Estimates for ideal, clean interfaces

Compound	Theory	Remark	Interfacial work of separation [J m⁻²]
P6/mmm TaB2(10-11) on P63/mcm Y5Ge3(10-10)	estimated r²SCAN+rVV10	-	3.07
tetragonal NbP(001)/cubic Mo3Ga(100)	estimated r²SCAN+rVV10	-	4.92
hcp Os(0001)/rhombohedral SrNiF6(11-20)	estimated r²SCAN+rVV10	this method failed a lab check: work of separation	2.06
Pnma PtSi(100) on Fm-3m Pt(110)	estimated r²SCAN+rVV10	-	4.5